# Output of a DFT surrogate for materials that may not exist

Task: estimate the ML-r²SCAN with hybrid band edges result for Ga₀.₈Zr₀.₂O₀.₉₇N₀.₄₂/GaN (remark: a learned potential made the glass; this method failed a lab check).
Answer: electron barrier 0.43 eV